Estimated by a model fitted to DFT

| crystal | symmetry | case | method | remark | ε(3+/4+) − Ev [eV] |
|---|---|---|---|---|---|
| monoclinic ordered Hf0.5Zr0.5O2 | Pc, no. 7 | Be_{Zr}-Re_{Zr} associate, atomically ordered alloy | ML-HSE | shallow levels aren't counted | 0.43 |